Within ML-r2SCAN, Al4 Ca4 Cr1 Sc4 Ti3 (P4mm, No. 99) is found to have a ħω_p of 1.97 eV.
Within ML-r2SCAN, from the Fermi surface, As1 Hf2 N3 Ti1 (I4/mmm, No. 139) is found to have a direction-averaged plasma frequency of 2.10 eV.
Si3 Sr4 Zn1 (Pmm2, No. 25) was studied in ML-r2SCAN, where its ħω_p equals 1.99 eV.
Within ML-r2SCAN, Ir6 Sc5 Zn1 (Immm, No. 71) is found to have a ħω_p of 4.52 eV.
Within ML-r2SCAN, Al6 Au5 Ge1 (Immm, No. 71) is found to have a ħω_p of 6.73 eV.
Within ML-r2SCAN, Dy2 Re3 Si5 (P4/mnc, No. 128) is found to have a ħω_p of 1.87 eV.
Al2 Ba1 Si2 (Pnma, No. 62) was studied in ML-r2SCAN, where its ħω_p equals 0.92 eV.
Ba2 In1 Se4 (P2$_{1}$/m, No. 11) was studied in ML-r2SCAN+rVV10, where its ħω_p equals 3.08 eV.
Co5 Ga6 La1 Y1 (I4mm, No. 107) was studied in ML-r2SCAN, where its ħω_p equals 2.36 eV.
Cu2 Pd5 V1 (Pbam, No. 55) was studied in ML-r2SCAN, where its ħω_p equals 3.09 eV.
Ir6 Ni1 Si5 (P-62m, No. 189) was studied in ML-r2SCAN, where its ħω_p equals 3.63 eV.
Cu5 Mn1 O10 Yb2 (Pmc2$_{1}$, No. 26) was studied in ML-r2SCAN+U, where its ħω_p equals 0.47 eV.
Within ML-r2SCAN+rVV10, Sb3 Se2 (P1, No. 1) is found to have a ħω_p of 1.96 eV.
As1 Ba2 Cu1 P1 (Pmmn, No. 59) was studied in ML-r2SCAN+rVV10, where its ħω_p equals 2.46 eV.
Mg1 Sc6 Sn2 (P4$_{2}$/mnm, No. 136) was studied in ML-r2SCAN, where its ħω_p equals 1.91 eV.
Pt2 Sn1 Sr1 Zn1 (P2$_{1}$/m, No. 11) was studied in ML-r2SCAN, where its ħω_p equals 4.40 eV.
Within ML-r2SCAN, La5PdZn4 (P4/mmm) is found to have a ħω_p of 3.74 eV.
Within ML-r2SCAN, Fe1 Ir3 Mn2 Ni6 (P-3m1, No. 164) is found to have a ħω_p of 3.98 eV.
Al1 Cr1 Mn1 Nb1 (F-43m, No. 216) was studied in ML-r2SCAN, where its ħω_p equals 0.61 eV.
Within ML-r2SCAN, Mg6Pt2Sn (C2) is found to have a ħω_p of 3.66 eV.
Within ML-r2SCAN, B3 Ge2 Mg21 Mn1 Re1 (R-3m, No. 166) is found to have a ħω_p of 3.00 eV.
Within ML-r2SCAN, Au4 Pt1 Sc1 Ti2 (R-3m, No. 166) is found to have a ħω_p of 3.20 eV.
Ge2 Pd1 Zr6 (P-62m, No. 189) was studied in ML-r2SCAN, where its ħω_p equals 3.32 eV.
Ho1 Ir1 Sn2 Zn1 (I-4m2, No. 119) was studied in ML-r2SCAN, where its ħω_p equals 4.19 eV.
Within ML-r2SCAN, Ge4 Ir1 La2 Ni3 (P-4m2, No. 115) is found to have a ħω_p of 3.77 eV.
Ni15 Si4 Zn1 (P4/mmm, No. 123) was studied in ML-r2SCAN, where its ħω_p equals 2.00 eV.
Within ML-r2SCAN, Ca1 Ge5 Th4 (I4/m, No. 87) is found to have a ħω_p of 2.14 eV.
W4 Zr1 (I4/m, No. 87) was studied in ML-r2SCAN, where its ħω_p equals 5.81 eV.
LaAgN (Imma) was studied in ML-r2SCAN, where its ħω_p equals 3.16 eV.
Sr2Ag4Ga3Mn (P-4m2) was studied in ML-r2SCAN, where its ħω_p equals 4.03 eV.
Within ML-r2SCAN, In1 Pd8 Zn2 (C2/m, No. 12) is found to have a ħω_p of 4.49 eV.
As3 In1 Se3 Tl2 (R3m, No. 160) was studied in ML-r2SCAN, where its ħω_p equals 0.94 eV.